Machine-learning estimates, not calculations

| Formula | System | Theory | Result |
|---|---|---|---|
| bixbyite In2O3 | 1NN complex of substitutional Sn on the In site with the Cl interstitial | estimated HSE06 | binding energy (positive if they attract) (Sn_In(+1) + Cl_i(+1) → Sn_In–Cl_i(+2)) -0.45 eV |
| alpha-Al2O3 | Fe on Al's site next to K on Al's site | ML-predicted HSE06 | pair binding energy (Fe_Al(0) + K_Al(-1) → Fe_Al–K_Al(-1)) 1 eV |